{"formula": "Ag2Ga2Te3S", "sg": "C2", "case": "F at the S position", "xc": "ML-r2SCAN with HSE06 band edges", "remark": "further charges may be stable", "transition level above valence band (+1/0) [eV]": 1.02}
{"formula": "Ba2P2TeO9", "sg": "P-1", "case": "N at the O position", "xc": "ML-r2SCAN with HSE06 band edges", "remark": "further charges may be stable", "transition level above valence band (+1/0) [eV]": 0.92}
{"formula": "AgGa3As2Se2", "sg": "P-4m2", "case": "Si at the Ga position", "xc": "ML-r2SCAN with HSE06 band edges", "remark": "further charges may be stable", "transition level above valence band (+1/0) [eV]": 0.95}
{"formula": "ZrNiGe", "sg": "F-43m", "case": "Ge-on-Ni antisite", "xc": "ML-r2SCAN with HSE06 band edges", "remark": "further charges may be stable", "transition level above valence band (+1/0) [eV]": 0.53}